Task: estimate the ML-HSE06 result for Na14Li4Si7Mo7O45 [C2/c].
Answer: refractive index (RI) 1.656

Q: What does ML-r2SCAN+rVV10 shifted to the HSE06 gap give for KTb2Ag3Br10 [P1] (remark: 4f levels left out)?
A: The estimated absorption edge offset above E_g is 0.538 eV.

Q: What does ML-r2SCAN+rVV10 shifted to the HSE06 gap give for CsYS2 [P21/c]?
A: The real part of the complex refractive index at 589 nm is 2.17.

Q: What does ML-r2SCAN give for Ba3Al2Ge3 [Cmcm]?
A: The resistivity–mean free path product (ρλ) is 104 ×10⁻¹⁶ Ω m².